Estimates for ideal, clean interfaces

When Rh (001) deposited on Ta-terminated ε-Fe2N-structured Ta₂N (10−11) is calculated with estimated r2SCAN+rVV10 (remark: this method has passed no lab check, and failed one on pairs that react), the interfacial cleavage energy is 6 J/m².

We ran estimated r2SCAN+rVV10 on Ru (0001) deposited on C40-structured NbSi₂ (11−21) (remark: this method has passed no lab check, and failed one on pairs that react) and found that its interfacial cleavage energy is 5.1 J/m².

We ran estimated r2SCAN+rVV10 on Fm-3m TmN (100) on a P6₃mc PbI₂ (0001) substrate and found that its work of separation (WoS) is 0.3 J/m².

When P-43m Cu₃TaTe₄ (110) on a F-43m ZnTe (100) substrate is calculated with estimated r2SCAN+rVV10, the work of separation (WoS) is 0.5 J/m².

We ran estimated r2SCAN+rVV10 on Fm-3m BaF₂ (111) on a P-62m CaAgAs (0001) substrate and found that its work of separation (WoS) is 0.6 J/m².

When P4/ncc Sr3SiO5(101) on R-3m Bi2Se3(0001) is calculated with estimated r2SCAN+rVV10, the work of separation (WoS) is 0.6 J/m².

We ran estimated r2SCAN+rVV10 on Fd-3m PrMg2(111) on Pbcn Mo2C(101) and found that its work of separation (WoS) is 3.4 J/m².

When Fm-3m Pt(111) on Pnnm RuP2(010) is calculated with estimated r2SCAN+rVV10 (remark: this method failed a lab check: work of separation), the work of separation (WoS) is 3.6 J/m².

When P63/mmc Ho(10-10) on P-421c Pd4Se(001) is calculated with estimated r2SCAN+rVV10, the work of separation (WoS) is 4.3 J/m².

We ran estimated r2SCAN+rVV10 on Pbcn W₂C (111) on a Fd-3m ZnAl₂S₄ (100) substrate (remark: this method failed a lab check: work of separation) and found that its work of separation (WoS) is 2.2 J/m².

We ran estimated r2SCAN+rVV10 on Pm-3m ScAl₃ (111) on a Pnma Ni₃B (010) substrate and found that its work of separation (WoS) is 4.6 J/m².

We ran estimated r2SCAN+rVV10 on P4₂/mnm V₈N (100) on a Fm-3m Ni (111) substrate and found that its work of separation (WoS) is 5.4 J/m².

We ran estimated r2SCAN+rVV10 on I4/mcm V₅Si₃ (101) on a P6/mmm CoSn (0001) substrate and found that its work of separation (WoS) is 4.5 J/m².

When I4/mcm Nb₅Ge₃ (110) on a R-3c AlF₃ (01-12) substrate is calculated with estimated r2SCAN+rVV10 (remark: this method failed a lab check: work of separation), the work of separation (WoS) is 0.7 J/m².

We ran estimated r2SCAN+rVV10 on Fm-3m Ac (111) on a Fd-3m HfMo₂ (111) substrate and found that its work of separation (WoS) is 3 J/m².

We ran estimated r2SCAN+rVV10 on Pm-3n Cr₃Si (100) on a P4₂/mnm SnO₂ (100) substrate (remark: this method failed a lab check: work of separation) and found that its work of separation (WoS) is 2.9 J/m².

We ran estimated r2SCAN+rVV10 on I-42d AgGaS₂ (103) on an I-42d AgAlS₂ (103) substrate and found that its work of separation (WoS) is 1.4 J/m².

We ran estimated r2SCAN+rVV10 on R-3m NaScO₂ (10-14) on a P6₃/mmc MoTe₂ (0001) substrate and found that its work of separation (WoS) is 0.4 J/m².

When C2/m NbAs₂ (20-1) on a R-3m RbHoO₂ (10-11) substrate is calculated with estimated r2SCAN+rVV10 (remark: this method failed a lab check: work of separation), the work of separation (WoS) is 0.7 J/m².

When Ca (001) deposited on N-terminated ε-Fe2N-structured Ta₂N (0001) is calculated with estimated r2SCAN+rVV10 (remark: this method has passed no lab check, and failed one on pairs that react), the interfacial cleavage energy is 2.5 J/m².

We ran estimated r2SCAN+rVV10 on P63/mmc WB2(0001) on Pnma Nb2C(100) and found that its work of separation (WoS) is 4.8 J/m².

We ran estimated r2SCAN+rVV10 on P63/mmc Re(0001) on F-43m ZnTe(111)B (remark: this method failed a lab check: work of separation) and found that its work of separation (WoS) is 2.2 J/m².

We ran estimated r2SCAN+rVV10 on Im-3m Nb(110) on P6/mmm LaZn5(10-10) and found that its work of separation (WoS) is 3.1 J/m².

We ran estimated r2SCAN+rVV10 on P4/mmm CoPt (001) on a Pm-3m TmMg (110) substrate and found that its work of separation (WoS) is 4.3 J/m².